1. MnBi₄ (C2/m): ML-r2SCAN+rVV10 largest local spin moment inside an integration sphere 4.03 μB
2. Mn₂Ag₃Sn (C2/m): ML-r²SCAN largest local spin moment inside an integration sphere 4.17 μB